Machine-learning estimates, not calculations

Q: What does ML-r2SCAN+rVV10 give for LiF(100) covered by Ca(100) (remark: this method failed a lab check: work of separation)?
A: The work of separation is 0.39 J m-2.

Task: estimate the ML-r2SCAN+rVV10 result for R-3m NaHoS2(10-14) on I4/mmm Sr2ZnN2(001).
Answer: work of separation 1.21 J m-2

Task: estimate the ML-r2SCAN+rVV10 result for CuNbO3(110) covered by Ti3AlC(100) (remark: this method failed a lab check: work of separation).
Answer: work of separation 2.63 J m-2

Q: What does ML-r2SCAN+rVV10 give for Pm-3m LuPd(111) on I41/a BaWO4(001) (remark: this method failed a lab check: work of separation)?
A: The work of separation is 1.24 J m-2.

Q: What does ML-r2SCAN+rVV10 give for BiAlO3(11-20) covered by CaTiO3(001)?
A: The work of separation is 2.85 J m-2.

Task: estimate the ML-r2SCAN+rVV10 result for Rb2TeCl6(110) covered by V3Sb(100) (remark: this method failed a lab check: work of separation).
Answer: work of separation 1.3 J m-2

Task: estimate the ML-r2SCAN+rVV10 result for a film of Al(111) on Mo2N(101) (anti-anatase structure) (remark: this method has passed no lab check, and failed one on pairs that react).
Answer: work of separation 3.12 J m-2

Task: estimate the ML-r2SCAN+rVV10 result for a film of Sn(100) on B2O3(01−11) (trigonal boria structure) (remark: this method failed a lab check: a work of adhesion's change between two substrates).
Answer: work of separation 0.25 J m-2

Task: estimate the ML-r2SCAN+rVV10 result for Co2Al9(001) covered by Cu3Au(111).
Answer: work of separation 2.9 J m-2

Q: What does ML-r2SCAN+rVV10 give for a film of Pt(001) on MoSi2(101) (molybdenum disilicide structure) (remark: this method has passed no lab check, and failed one on pairs that react)?
A: The work of separation is 4.75 J m-2.

Q: What does ML-r2SCAN+rVV10 give for Pm-3m TmMg(100) on Im-3m V(110)?
A: The work of separation is 3.03 J m-2.

Q: What does ML-r2SCAN+rVV10 give for Te(10-10) covered by PrOI(001)?
A: The work of separation is 0.19 J m-2.

Q: What does ML-r2SCAN+rVV10 give for RbHoS2(10-14) covered by Ta(111) (remark: this method failed a lab check: work of separation)?
A: The work of separation is 1.71 J m-2.

Q: What does ML-r2SCAN+rVV10 give for P6/mmm HfB2(10-11) on Fddd RuAl2(001) (remark: this method failed a lab check: work of separation)?
A: The work of separation is 3.19 J m-2.

Task: estimate the ML-r2SCAN+rVV10 result for Ti6O(10-10) covered by Cu3Al(100).
Answer: work of separation 3.49 J m-2

Task: estimate the ML-r2SCAN+rVV10 result for SrCaGe(001) covered by Pt(111) (remark: this method failed a lab check: work of separation).
Answer: work of separation 2.9 J m-2

Task: estimate the ML-r2SCAN+rVV10 result for Fd-3m Ti2C(100) on I-42m Cu2CdSnTe4(001) (remark: this method failed a lab check: work of separation).
Answer: work of separation 2.08 J m-2

Task: estimate the ML-r2SCAN+rVV10 result for Cu2HgSiS4(110) covered by GdVO4(110).
Answer: work of separation 0.5 J m-2

Task: estimate the ML-r2SCAN+rVV10 result for Cs(110) covered by W2B(101).
Answer: work of separation 0.96 J m-2

Q: What does ML-r2SCAN+rVV10 give for Fm-3m HgF2(100) on P4/nmm BaHCl(001)?
A: The work of separation is 0.9 J m-2.

Q: What does ML-r2SCAN+rVV10 give for Ta5Si3(110) covered by Mo2C(010)?
A: The work of separation is 5.72 J m-2.

Task: estimate the ML-r2SCAN+rVV10 result for P213 RhSi(100) on Fm-3m Al(100).
Answer: work of separation 2.62 J m-2

Task: estimate the ML-r2SCAN+rVV10 result for OsP2(101) covered by Ag(100) (remark: this method failed a lab check: work of separation).
Answer: work of separation 2.03 J m-2

Q: What does ML-r2SCAN+rVV10 give for RbLuO2(10-14) covered by Co2Si(100) (remark: this method failed a lab check: work of separation)?
A: The work of separation is 1.69 J m-2.